| Compound | Symmetry | Functional | Remark | Result |
|---|---|---|---|---|
| aluminium(10-11) surface | P6_3/mmc, hexagonal | ML-r2SCAN meta-GGA | - | surface energy γ 0.96 J/m² |
| monolayer phosphorene on Cu(100) | - | ML-r2SCAN+rVV10 with HSE06 band edges | this method failed a lab check | barrier height ΦBn 0.42 eV |
| La5Cu2Ni3C5 | P-1, triclinic | ML-r2SCAN meta-GGA | - | unscreened plasma frequency 2.12 eV |
| MgCo2(PO4)2(001) surface | P-1, triclinic | ML-r2SCAN+U | - | E_vac − E_VBM 6.85 eV |
| K2LiGdBr6 | R3 | ML-HSE06 hybrid DFT | - | predicted band gap 5.29 eV |
| InAs/AlxGa1−xSb (x = 0.875), pseudomorphic on InAs0.625P0.375(001) | - | ML-HSE06 + spin-orbit coupling | this method failed a lab check | conduction-band offset (Al0.875Ga0.125Sb minus InAs) 1.25 eV |
| LaZn(110)/MgSiAs2(100), coincidence cell 4 | - | ML-r2SCAN+rVV10 with HSE06 band edges | this method failed a lab check | barrier height ΦBn 0.54 eV |
| film of Bi4Ge3O12(100) on CdTe(110) | - | ML-r2SCAN+rVV10 with HSE06 band edges | - | valence-band offset (Bi4Ge3O12 minus CdTe) -2.13 eV |
| Hf–Zr–O glass (30.3 at.% Hf, 3 at.% Zr and 66.7 at.% O) | - | ML-r2SCAN+rVV10 | a learned potential made the glass | mass density (ρ) 9.17 g/cm^3 |
| Ca4Y3ScSe8 | R-3m | ML-PBEsol + spin-orbit coupling | - | electrical resistivity at 300 K 28.4 μΩ·cm |
| film of MgSe2(100) on ScAlN2(110) [wurtzite (10-10)] | - | ML-r2SCAN+rVV10 with HSE06 band edges | - | valence-band offset (MgSe2 minus ScAlN2) 0.93 eV |
| H10C12BrN3O3 | R-3, rhombohedral | ML-r2SCAN+rVV10 | - | hole effective mass 7.7 m0 |
| Ca2CoMoO6 | P2_1/c, monoclinic | ML-r2SCAN+U | - | CBM effective mass 2.9 m0 |
| Tl(0001) on SrHfO3(001) (orthorhombic perovskite structure) | - | ML-r2SCAN+rVV10 with HSE06 band edges | - | barrier height ΦBn 2.03 eV |
| Sr–Ta–Si–O glass (21.4 at.% Sr, 13.7 at.% Ta, 3.1 at.% Si and 61.8 at.% O) | - | ML-r2SCAN meta-GGA | a learned potential made the glass | static relative permittivity 13.3 |
| K2Pb(SeO4)2 | R-3m | ML-r2SCAN meta-GGA | - | hole effective mass 4.0 m0 |
| BAs(110) covered by YCu2 | - | ML-r2SCAN meta-GGA | - | interface energy per unit area -0.44 J/m² |
| CuAu(101)/VB(111) interface | - | ML-r2SCAN+rVV10 | this method failed a lab check | separation work 3.16 J/m² |
| Y16Zr21N40 | R-3m, rhombohedral | ML-r2SCAN meta-GGA | - | compression modulus 200 GPa |
| GaAs(001) covered by V3Pd | - | ML-r2SCAN with HSE06 band edges | this method failed a lab check | barrier height ΦBn 0.69 eV |
| Zr2Ir2Al | Immm, orthorhombic | ML-r2SCAN meta-GGA | - | unscreened plasma frequency 4.35 eV |
| Ba3Ta2Zn4FePd4 | I-43m, cubic | ML-r2SCAN meta-GGA | - | compression modulus 71 GPa |
| Sn–Hf–O glass (22 at.% Sn, 11.3 at.% Hf and 66.7 at.% O) | - | ML-r2SCAN+rVV10 | a learned potential made the glass | mass density (ρ) 7.51 g/cm^3 |
| Si–Ca–Mg–O–N glass (27.3 at.% Si, 9.2 at.% Ca, 3.6 at.% Mg, 44.2 at.% O and 15.5 at.% N) | - | ML-r2SCAN with HSE06's shift | a learned potential made the glass; this method failed a lab check | predicted Tauc-plot optical bandgap 5.51 eV |